Machine-learning estimates, not calculations

When Cl in place of one O atom paired with substitutional Sc on the Al sublattice in α-Al2O3 is calculated with surrogate HSE06 (remark: shallow levels aren't counted), the thermodynamic -1/-2 level above the valence band is 7.95 eV.
We ran surrogate HSE06 on interstitial F next to a Li_i interstitial in anatase TiO2 (remark: shallow levels aren't counted) and found that its +2/+1 ionization level above the VBM is 0.72 eV.
We ran ML-estimated HSE06 on a complex of the Si_O substitutional defect and Ni on the La sublattice at nearest-neighbour separation in hexagonal La2O3 (remark: shallow levels aren't counted) and found that its transition level for +1/-1 relative to the VBM is 3.21 eV.
We ran ML-estimated HSE06 on Ti on Si's site next to interstitial N in orthorhombic Si2N2O (remark: shallow levels aren't counted) and found that its transition level above valence band (-1/-2) is 4.89 eV.
We ran estimated HSE06 on the Ag_In-F_O pair in bixbyite In2O3 (Ia-3) (remark: shallow levels aren't counted) and found that its transition level above valence band (+1/0) is 0.75 eV.
We ran ML-estimated HSE06 on Mo at a Hf site beside a Li_Hf substitution in m-HfO2 (remark: shallow levels aren't counted) and found that its -3/-4 level relative to the VBM is 5.28 eV.
When a nearest-neighbor pair of a lithium interstitial and sulfur in place of one silicon atom in diamond cubic Si is calculated with ML-estimated HSE06 (remark: shallow levels aren't counted), the transition level above valence band (+1/0) is 1.05 eV.
We ran ML-HSE06 on a single Cl atom replacing C immediately neighbouring the Be_i defect in 4H-SiC (remark: shallow levels aren't counted) and found that its thermodynamic +2/+1 level above the valence band is 1.89 eV.
When a complex of Cu at an interstitial site and O on the C sublattice at nearest-neighbour separation in C (Fd-3m) is calculated with surrogate HSE06 (remark: shallow levels aren't counted), the +1/0 ionization level above the VBM is 2.06 eV.
We ran surrogate HSE06 on S replacing an O atom paired with Si substituting for O in α-quartz SiO2 (remark: shallow levels aren't counted) and found that its transition level above valence band (-1/-2) is 5.72 eV.
When B replacing a Zr atom next to Ba substituting for Zr in monoclinic ZrO2 is calculated with ML-predicted HSE06 (remark: shallow levels aren't counted), the position of the -1/-3 level above the VBM is 2.25 eV.
We ran ML-HSE06 on the first-neighbour pair formed by Li at an interstitial site and Sb at a site normally held by Ga in wurtzite GaN (remark: shallow levels aren't counted) and found that its transition level above valence band (+3/+1) is 2.82 eV.
When a complex of Ta substituting for B and interstitial Mn in zinc-blende BN is calculated with ML-predicted HSE06 (remark: shallow levels aren't counted), the transition level for +3/+2 relative to the VBM is 2.11 eV.
When Ca on Al's site next to Na on La's site in rhombohedral perovskite LaAlO3 is calculated with ML-estimated HSE06 (remark: shallow levels aren't counted), the thermodynamic charge transition level (-2/-3) from the valence band is 1.24 eV.
When the 1NN complex of one Al atom in place of a host Zn atom with a single Ge atom replacing Zn in wurtzite ZnO is calculated with surrogate HSE06 (remark: shallow levels aren't counted), the energy of the +2/+1 transition above the valence band top is 1.97 eV.
We ran estimated HSE06 on one P atom in place of a host O atom next to the N-on-O substitution in monoclinic Ga2O3 (remark: shallow levels aren't counted) and found that its energy of the +2/0 transition above the valence band top is 2.36 eV.
When a complex of Fe at an Al site and Zn in place of one Al atom in wurtzite AlN is calculated with ML-HSE06 (remark: shallow levels aren't counted), the +1/0 level, VBM-referenced is 0.23 eV.
We ran ML-estimated HSE06 on the O_Cu-W_Cu complex in cuprite (Cu2O) (remark: shallow levels aren't counted) and found that its thermodynamic 0/-1 level above the valence band is 1.95 eV.
When a complex of the V_Sb defect and the Ca-on-Ga substitution at nearest-neighbour separation in zinc-blende GaSb is calculated with ML-predicted HSE06 (remark: shallow levels aren't counted), the ε(0/-2) above the valence band maximum is 0.58 eV.
When an O_i interstitial beside the In vacancy in zinc-blende InP is calculated with surrogate HSE06 (remark: shallow levels aren't counted), the -1/-2 level, VBM-referenced is 0.99 eV.
We ran surrogate HSE06 on one Nb atom in place of a host Be atom with Na occupying one Be site as its nearest neighbour in wurtzite BeO (P63mc) (remark: shallow levels aren't counted) and found that its ε(+1/0) − E_V is 4.12 eV.
We ran ML-estimated HSE06 on the Li_Ca-P_Ca complex in fluorite CaF2 (remark: shallow levels aren't counted) and found that its ε(+3/+2) − E_V is 0.49 eV.
When the nearest-neighbour configuration of the W-on-Y substitution and the W_Y substitutional defect in cubic Y2O3 (Ia-3) is calculated with surrogate HSE06 (remark: shallow levels aren't counted), the thermodynamic charge transition level (0/-1) from the valence band is 4.88 eV.
We ran ML-estimated hybrid DFT (HSE06) on interstitial vanadium neighboring substitutional titanium on the zirconium site in zircon (ZrSiO4) (remark: shallow levels aren't counted) and found that its (0/−1) charge transition level above the VBM is 5.2 eV.
When the nearest-neighbour configuration of the Se-on-O substitution and one N atom in place of a host O atom in rutile SnO2 is calculated with ML-predicted HSE06 (remark: shallow levels aren't counted), the ε(+1/0) − E_V is 1.75 eV.
We ran surrogate HSE06 on the nearest-neighbour pair of a single Sc atom replacing Ga and the Li-on-Ga substitution in InGaZnO4 (P2/m) (an ordered alloy) (remark: shallow levels aren't counted) and found that its transition level above valence band (0/-1) is 0.8 eV.
When a nearest-neighbor pair of a vacancy on the hafnium site and a Cd_Hf substitution in HfZrO4 (Pc) (an ordered alloy) is calculated with surrogate HSE06 (remark: shallow levels aren't counted), the thermodynamic -4/-6 level above the valence band is 2.31 eV.
When an extra Li atom between lattice sites next to interstitial Co in zinc-blende SiGe (F-43m) (an ordered alloy) is calculated with ML-HSE06 (remark: shallow levels aren't counted), the transition level above valence band (+2/+1) is 0.7 eV.
When the Co_i defect as a nearest neighbour of F on the Se sublattice in zinc-blende ZnSe is calculated with ML-predicted HSE06 (remark: shallow levels aren't counted), the transition level for +2/0 relative to the VBM is 1.68 eV.
We ran ML-predicted HSE06 on a single Mo atom replacing Ga and a vacancy on the Ga sublattice side by side in cubic GaAs (remark: shallow levels aren't counted) and found that its -1/-2 level relative to the VBM is 0.88 eV.
When the nearest-neighbour configuration of Mn substituting for Ge and interstitial O in quartz-type GeO2 is calculated with ML-predicted HSE06 (remark: shallow levels aren't counted), the +2/+1 ionization level above the VBM is 0.43 eV.
When Be on the W sublattice and I occupying one Se site side by side in 2H-WSe2 is calculated with ML-estimated HSE06 (remark: shallow levels aren't counted), the ε(0/-1) referenced to the valence band edge is 0.23 eV.